Approximate values from a learned model for real and hypothetical materials (not calculations):

[ML-r2SCAN with HSE06 band edges] calcium magnesium dioxide (space group Pnnm), substitutional fluorine on the oxygen site (F_O), in the growth that favours it most (remark: further charges may be stable): charge-state 0 formation energy (EF at the VB maximum) = 2.11 eV
[ML-r2SCAN with HSE06 band edges] KP (space group C2/c), Se on P's site, in the growth that favours it most (remark: further charges may be stable): charge-state 0 formation energy (EF at the VB maximum) = 1.74 eV